Surrogate-model predictions

La(001) on KCl(110) (rock salt structure)
functional: ML-r2SCAN+rVV10
remark: this method failed a lab check: a work of adhesion's change between two substrates
interfacial work of separation: 0.59 J/m2

Ta-terminated ε-TaN-type TaN(0001)–NiAl(110) interface
functional: ML-r2SCAN+rVV10
remark: this method has passed no lab check, and failed one on pairs that react
interfacial work of separation: 4.99 J/m2